Neural-network predictions for real and hypothetical materials (not calculations):

When SiTe10 (Fd-3m) is calculated with ML-r²SCAN, the phonon contribution to the Helmholtz free energy (T = 600 K) is -250 meV atom⁻¹.
We ran ML-r²SCAN on W2Ag3Cs3O6F6 (R-3) and found that its phonon contribution to the Helmholtz free energy (T = 600 K) is -143 meV atom⁻¹.
We ran ML-r²SCAN on InBe2O3F (I-42d) and found that its phonon contribution to the Helmholtz free energy (T = 600 K) is 1 meV atom⁻¹.
When Ag2AsSe5 (P1) is calculated with ML-r2SCAN+rVV10, the phonon contribution to the Helmholtz free energy (T = 600 K) is -222 meV atom⁻¹.